Predictions of a model fitted to DFT for possibly hypothetical materials (not first-principles results):

At the ML-r2SCAN+rVV10 with HSE06 band edges level, P-3m1 SnS2(0001) on R-3m RbLaO2(10-14) shows a valence offset (film less substrate) of -1.19 eV. At the ML-r²SCAN level, monoclinic Pt2AuS4 in P2/m shows an electronic permittivity by r2SCAN of 15.0.